Read every value below as a machine-learned estimate of what the stated method would give, not as a calculation or measurement. Some random noise has been added.

With ML-r2SCAN+rVV10, the work of separation (relaxed separated slabs minus the joined interface, per unit area, with the impurity on its preferred side) for an overlayer of Cu (111) on LaScO$_3$ (100) (orthorhombic perovskite type) with chromium at an areal density of 4.4 nm^-2 at the buried interface (remark: this method failed a lab check: a work of adhesion's change between two substrates) is 1.5 J/m^2.
The ML-r2SCAN work of separation for Ru (0001) bonded to Zr-terminated ZrB$_2$ (0001) (aluminium diboride type) with chromium at a dose of 5.1e14 cm^-2 in between (remark: not checked against measurements) is 3.2 J/m^2.
In the ML-r2SCAN+rVV10 description of an interface holding boron impurities at 1.4e15 cm⁻² between Sn (100) and TaSi$_2$ (10-11) (C40 type) (remark: this method has passed no lab check, and failed one on pairs that react), the work of separation (relaxed, with the impurity staying on whichever surface gives the lower energy) is about 0.80 J/m^2.
Entry for a layer of Ru (0001) on a substrate of HfO$_2$ (001) (tetragonal zirconia structure) with an amount of silicon equivalent to 0.17 ML sandwiched between them (remark: not checked against measurements): ML-r2SCAN interfacial work of separation = 0.8 J/m^2.
Going by ML-r2SCAN+rVV10, the work of adhesion (energy per area to part the interface into relaxed surfaces, leaving the impurity where the energy is lower) for a film of TiN (001) on HfO$_2$ (100) (polar orthorhombic hafnia structure) with an amount of oxygen equivalent to 0.12 ML at the interface (remark: this method failed a lab check: a work of adhesion's change between two substrates) should be about 1.8 J/m^2.
Checked the ML-r2SCAN relaxed work of separation (impurity left on the energetically preferred surface) for an interface holding 9.5 atoms/nm² of boron between NiAl (110) and YB$_2$ (10-11) (aluminium diboride type) (remark: not checked against measurements) and got 2.3 J/m^2.
Going by ML-r2SCAN, the relaxed separation work (lower of the values for leaving the impurity on the film or on the substrate) for a layer of Ir (111) on a substrate of B-terminated VB$_2$ (0001) (aluminium diboride type) with oxygen at a dose of 3.7e14 cm^-2 sandwiched between them (remark: not checked against measurements) should be 1.87 J/m^2.
For reference, the ML-r2SCAN+rVV10 relaxed separation work for MoSi$_2$ (110) (molybdenum disilicide type) coated with Cd (0001), with 7.6e14 nitrogen atoms per square centimetre at the boundary (remark: this method has passed no lab check, and failed one on pairs that react) is 1.0 J/m^2.
This section concerns Rh (111) deposited over 0.23 ML of titanium on Li$_2$O (111) (antifluorite type) (remark: this method failed a lab check: a work of adhesion's change between two substrates), whose separation energy per unit area (after relaxation, impurity kept on the side that minimizes the energy) in ML-r2SCAN+rVV10 is about 1.91 J/m^2.
The work of adhesion (energy per area to part the interface into relaxed surfaces, leaving the impurity where the energy is lower) for the Cu (001)/Pd$_2$Si (11-21) (Fe2P type) interface with 0.94 ML of chlorine (remark: this method has passed no lab check, and failed one on pairs that react), according to ML-r2SCAN+rVV10, is 2.2 J/m^2.
Our ML-r2SCAN+rVV10 estimate of the relaxed separation energy per unit area for the Ir (111)/YTaO$_4$ (010) (M′-fergusonite type) stack with a sheet density of 1.1e15 boron atoms per cm² between the layers (remark: this method failed a lab check: a work of adhesion's change between two substrates) is 1.8 J/m^2.
[ML-r2SCAN+rVV10] The relaxed work of adhesion for the Cu (111)/Pd$_2$Si (0001) (Fe2P type) boundary decorated with 1/4 ML of oxygen (remark: this method has passed no lab check, and failed one on pairs that react) is 2.4 J/m^2.
With the ML-r2SCAN functional, the relaxed film-substrate work of separation for Sn (100)/CaF$_2$ (111) (fluorite type) with a sheet density of 7.9e14 aluminum atoms per cm² between film and substrate (remark: not checked against measurements) works out to 0.4 J/m^2.
Modelling NiAl (110) deposited over nitrogen at 10.4 atoms per nm² on VC (001) (rock salt type) (remark: this method has passed no lab check, and failed one on pairs that react) with ML-r2SCAN+rVV10, one finds that the relaxed separation work (lower of the values for leaving the impurity on the film or on the substrate) is 1.5 J/m^2.
For TaN (10-10) (tungsten carbide structure) coated with Cr (110), with phosphorus at 6.6 atoms per nm² at the boundary (remark: this method has passed no lab check, and failed one on pairs that react), ML-r2SCAN+rVV10 gives the work of separation as 0.9 J/m^2.
For RuAl (110) on HfO$_2$ (111) (baddeleyite structure) with 8.2e14 hydrogen atoms per square centimetre trapped beneath the film (remark: not checked against measurements), the interfacial work of separation (both surfaces relaxed, impurity retained by the one that binds it more strongly) expected from ML-r2SCAN is about 0.8 J/m^2.
Method: ML-r2SCAN+rVV10; property: work of separation after relaxation; structure: Cd (0001) bonded to YF$_3$ (010) (β-YF3 type) with 3.6 atoms/nm² of boron in between (remark: this method failed a lab check: a work of adhesion's change between two substrates); value: 0.2 J/m^2.
The predicted relaxed work of separation for the Ni (111)/N-terminated Ta$_2$N (11-21) (ε-Fe2N type) stack with 7.8e14 atoms/cm² of nitrogen between the layers (remark: not checked against measurements), using ML-r2SCAN, is 1.2 J/m^2.
